CaCoNpO₅ in C2/c, No. 15 by ML-r²SCAN+U -> formation energy from the elements -2.69 eV/atom
O₇Pb₂Rb₂Si₂ in P3̄m1, No. 164 by ML-r²SCAN -> estimated band gap 3.78 eV
Mg₄O₁₂Pd₃SeSr₄ in P1̄, No. 2 by ML-r²SCAN -> static k value 15.0
GeN₂Sr in C2/c, No. 15 by ML-r²SCAN -> hole effective mass mp* 2.32 m_0
AlAs₁₋ₓPₓ (x = 0.375)/GaP heterostructure on GaAs(110) by ML-HSE06 + spin-orbit coupling (remark: this method failed a lab check) -> VBO (AlAs₀.₆₂₅P₀.₃₇₅ relative to GaP) -0.37 eV
CaRbS₃Sc in P2₁/m, No. 11, for T = 300 K by ML-r²SCAN -> phonon thermal conductivity of the isotopically pure crystal 2.46 W m⁻¹ K⁻¹
monolayer arsenene on Tl(10-10) by ML-r²SCAN+rVV10 -> ideal work of separation (unrelaxed) 0.42 J/m2
TaB on AlN(10-10) by ML-r²SCAN -> interface energy E_int 3.21 J/m2
AlAsBaS in R3m, No. 160, Al–Ba exchange defect, charge: 0 by ML-r²SCAN -> antisite pair formation energy (nearby sites) 3.60 eV
tetragonal BaAu₂O₄(112) grown on anti-Ruddlesden-Popper Ca₄P₂O(001), fit 2 by ML-r²SCAN+rVV10 (remark: this method failed a lab check) -> work of interfacial separation 2.55 J/m2
LaPd3 on Si(110), with segregated Pt by ML-r²SCAN -> interface energy E_int -0.41 J/m2
AgNbO₃/PbTiO₃ heterostructure on BaSn₀.₂₅Ti₀.₇₅O₃(001) by an ML model of a dielectric-dependent hybrid + spin-orbit coupling (remark: this method failed a lab check) -> VBO (AgNbO₃ relative to PbTiO₃) -0.32 eV